| Crystal | Method | Remark | Estimated gap with tail states [eV] |
|---|---|---|---|
| a-Al-Si-Ti-O (cation ratio Al:Si:Ti = 58:40:2) | ML-r²SCAN | a learned potential made the glass | 3.63 |